| Formula | Symmetry | Theory | Estimated band gap [eV] |
|---|---|---|---|
| ZrW3N6 | R3m | ML-r2SCAN | 0.00 |